Machine-learning estimates, not calculations

According to ML-HSE06, a complex of a missing W atom and an Ag substitutional on W in 2H-WS2 (space group P6_3/mmc, #194) (remark: shallow levels aren't counted) has a transition level below conduction band (0/-1) of 1.26 eV.
According to ML-estimated HSE06, a complex of Na in an interstitial position and N in an interstitial position in ceria (CeO2) (space group Fm-3m, #225) (remark: shallow levels aren't counted) has a transition level below conduction band (+2/0) of 1.5 eV.
At the ML-estimated HSE06 level, a complex of a missing Hf atom and a Re substitutional on Hf in baddeleyite-type HfO2 (remark: shallow levels aren't counted) shows a transition level below conduction band (+2/-1) of 4.45 eV.
According to ML-HSE06, a complex of a Mg substitutional on In and a Cd substitutional on Ga in CuAu-type InGaAs2 (an ordered alloy) (remark: shallow levels aren't counted) has a transition level below conduction band (-1/-2) of 0.39 eV.
According to ML-estimated HSE06, a complex of a missing Ge atom and a Sn substitutional on Ge in zinc blende SiGe (an ordered alloy) (remark: shallow levels aren't counted) has a transition level below conduction band (0/-1) of 0.56 eV.
According to surrogate HSE06, a complex of a Nb substitutional on Zn and an I substitutional on O in wurtzite ZnO (remark: shallow levels aren't counted) has a transition level below conduction band (+2/+1) of 0.05 eV.
At the estimated HSE06 level, Be on Al's site next to Cu on Al's site in α-Al2O3 (space group R-3c) (remark: shallow levels aren't counted) shows a transition level below conduction band (+2/+1) of 7.82 eV.
According to ML-estimated HSE06, a complex of Be in an interstitial position and a Ba substitutional on C in 3C-SiC (space group F-43m, #216) (remark: shallow levels aren't counted) has a transition level below conduction band (+1/0) of 0.19 eV.